## Cd18Ge3B6Te24S (No. 111)
ML-r2SCAN+rVV10 results
predicted direct band gap deformation potential ∂E_g,dir/∂ln V: 0.11 eV